{"formula": "C12H11S3O5", "sg": "P1", "xc": "ML-r²SCAN+rVV10 shifted to the HSE06 gap", "predicted offset of the absorption onset above the band gap [eV]": 0.03}
{"formula": "Th2Mo5Sn2Bi", "sg": "P4/mbm", "xc": "ML-r²SCAN", "imaginary relative permittivity (2nk) at 633 nm": 24}
{"formula": "LiYF4 (112)/In (101) interface", "xc": "ML-r²SCAN+rVV10", "interface distance d_int [angstrom]": 2.6}
{"formula": "amorphous Si78B22 oxynitride with 32% N", "xc": "ML-r²SCAN+rVV10", "remark": "a learned potential made the glass", "mean bond length [angstrom]": 1.62}
{"formula": "Ca2BiAsO6", "sg": "C2/m", "case": "(001)-oriented surface", "xc": "ML-r²SCAN", "predicted band gap at the surface [eV]": 2.2}
{"formula": "Sr2ZnAl3", "sg": "Cm", "xc": "ML-r²SCAN", "reflectance at a wavelength of 650 nm [%]": 56}
{"formula": "Sr3InCrS6", "sg": "R-3c", "xc": "ML-r²SCAN+U shifted to the HSE06 gap", "direct absorption edge (α = 10 μm⁻¹) [eV]": 3.4}
{"formula": "BaLa", "sg": "Imma", "xc": "ML-r²SCAN", "imaginary part of the interband dielectric function at 1.5 eV": 22}
{"formula": "BaZrNb2O8", "sg": "C2/m", "xc": "ML-r²SCAN", "electron effective mass along c [m0]": 2.4}
{"formula": "CdTiN3H6Cl3", "sg": "C2/c", "xc": "ML-r²SCAN+rVV10 and r²SCAN", "average ħω_LO [meV]": 34}
{"formula": "Y3VZn2", "sg": "P4/mmm", "xc": "ML-r²SCAN", "B/G": 1.7}
{"formula": "DyAlW2O8", "sg": "P-1", "xc": "ML-r²SCAN", "normal-incidence reflectivity from ε_∞": 0.14}